{"formula": "K(110) on Ca-ended CaTiO3(010) (orthorhombic perovskite structure)", "xc": "ML-r2SCAN+rVV10", "remark": "this method failed a lab check", "W_sep [J m-2]": 0.4}
{"formula": "Ir3Zn on amorphous SiO2", "xc": "ML-DFT (r2SCAN)", "remark": "a learned potential made the glass; this method failed a lab check", "effective work function [eV]": 4.4}
{"formula": "Ir(111) on YPO4(100) (zircon structure)", "xc": "ML-r2SCAN+rVV10", "remark": "this method failed a lab check", "W_sep [J m-2]": 0.8}
{"formula": "platinum (111) in contact with dimolybdenum carbide (111)", "xc": "ML-r2SCAN+rVV10", "remark": "this method failed a lab check", "W_sep [J m-2]": 4.1}
{"formula": "L10 platinum manganese (101) on top of hexagonal Sr3GaN3 (0001)", "xc": "ML-r2SCAN+rVV10 with HSE06 band edges", "remark": "this method failed a lab check", "n-SBH [eV]": -0.4}
{"formula": "rhodium (111) in contact with N-terminated tungsten carbide-type tantalum nitride (10−12)", "xc": "ML-r2SCAN+rVV10", "remark": "this method failed a lab check", "W_sep [J m-2]": 2.8}
{"formula": "Hf5TaC6", "sg": "C2/m", "case": "(10-1) surface", "xc": "ML-DFT (r2SCAN)", "surface energy per unit area [J m-2]": 1.8}
{"formula": "a-Co76B19Al5", "xc": "ML-DFT (r2SCAN)", "remark": "a learned potential made the glass", "formation energy [eV/atom]": 0.0}
{"formula": "CaGa3AlCeN6", "sg": "P1", "xc": "ML-DFT (PBEsol)", "high-frequency relative permittivity": 7.6}
{"formula": "KBrO3", "sg": "R3m", "xc": "ML-DFT (r2SCAN)", "ε_∞ (r2SCAN)": 2.7}
{"formula": "Sc7LaP8", "sg": "F-43m", "case": "La hopping between interstitial positions, ion charge: 3, path: the easiest", "xc": "ML-HSE06 on a learned potential's paths", "activation barrier for hopping [eV]": 1.2}
{"formula": "VO (0 0 1)", "sg": "P4/nmm", "case": "from the bulk band edges", "xc": "ML-r2SCAN+rVV10", "E_vac − E_VBM [eV]": 2.6}
{"formula": "MnSe2", "sg": "R-3m", "xc": "ML-DFT (r2SCAN)", "resistivity ρ at 300 K [μΩ-cm]": 79}
{"formula": "diamond (001) with a Rh2Sb overlayer", "xc": "ML-r2SCAN with HSE06 band edges", "remark": "this method failed a lab check", "n-SBH [eV]": 4.4}
{"formula": "Y3AuC (0 0 1)", "sg": "Pnma", "xc": "ML-DFT (r2SCAN)", "surface energy per unit area [J m-2]": 1.2}
{"formula": "Nb2Co3Ta (11-20)", "sg": "P6_3/mmc", "xc": "ML-DFT (r2SCAN)", "work function [eV]": 4.3}